ML-r2SCAN predicts that Nb2Au (101) in P42/mnm has a specific surface energy of 2.22 J/m2.
ML-r2SCAN gives Ti15PtB16 (001) in Cmm2 a specific surface energy of 2.76 J/m2.